Be₅Au/AlGaN₂(0001) Schottky junction by ML-r²SCAN with HSE06 band edges (remark: this method failed a lab check) -> electron Schottky barrier 0.5 eV
double perovskite Ca₂ScSbO₆ by ML-r2SCAN -> r2SCAN electronic dielectric constant 3.9